Surrogate-model predictions

wurtzite GaN, Ga vacancy adjacent to Ni at an interstitial site (V_Ga–Niᵢ)
functional: estimated HSE
binding energy (positive if they attract) (between neutral defects): 3.96 eV

hexagonal BN, Mg incorporated on the B sublattice adjacent to a N vacancy (Mg_B–V_N)
functional: estimated HSE
binding energy (positive if they attract) (Mg_B(-1) + v_N(+1) → Mg_B–v_N(0)): 4.5 eV

alpha-Al₂O₃, Li incorporated on the Al sublattice adjacent to Sn incorporated on the Al sublattice (Li_Al–Sn_Al)
functional: estimated HSE
binding energy (positive if they attract) (Fermi level at the valence band's top): -0.23 eV

baddeleyite-type HfO₂, Ca incorporated on the Hf sublattice adjacent to Na at an interstitial site (Ca_Hf–Naᵢ)
functional: ML-HSE
binding energy (positive if they attract) (Ca_Hf(0) + Na_i(+1) → Ca_Hf–Na_i(+1)): 0.25 eV

ZnGaInO₄ in P2/m, Si incorporated on the In sublattice adjacent to interstitial O (Si_In–Oᵢ), ordered alloy structure
functional: ML-predicted HSE
binding energy (positive if they attract) (Si_In(+1) + O_i(0) → Si_In–O_i(+1)): 0.53 eV

monoclinic ZrO₂, F incorporated on the O sublattice adjacent to Mn incorporated on the Zr sublattice (F_O–Mn_Zr)
functional: surrogate HSE
binding energy (positive if they attract) (F_O(+1) + Mn_Zr(0) → F_O–Mn_Zr(+1)): 0.12 eV

cubic GaAs, Li incorporated on the Ga sublattice adjacent to Li incorporated on the Ga sublattice (Li_Ga–Li_Ga)
functional: ML-predicted HSE
binding energy (positive if they attract) (Fermi level at the valence band's top): 0.83 eV

Si-I, substitutional Ge impurity adjacent to a substitutional Pt impurity (Ge_Si–Pt_Si)
functional: ML-predicted HSE
binding energy (positive if they attract) (Ge_Si(0) + Pt_Si(-1) → Ge_Si–Pt_Si(-1)): 0.01 eV